Machine-learning estimates, not calculations

1. P63/mmc Zr2InN(10-10) on Pn-3m Ag2O(110): estimated r2SCAN+rVV10 (remark: this method failed a lab check: work of separation) work of separation W<sub>sep</sub> 3.18 J/m2
2. CoAl(110) on top of TaN-terminated TaN(0001) (ε-TaN type): estimated r2SCAN+rVV10 (remark: this method has passed no lab check, and failed one on pairs that react) work of separation W<sub>sep</sub> 2.65 J/m2
3. orthorhombic Na<sub>2</sub>PtO<sub>2</sub>(010)/cubic MnO(100) junction: estimated r2SCAN+rVV10 work of separation W<sub>sep</sub> 1.45 J/m2
4. Cmcm NiB(010) on Pnma LaAsTe(001): estimated r2SCAN+rVV10 (remark: this method failed a lab check: work of separation) work of separation W<sub>sep</sub> 1.33 J/m2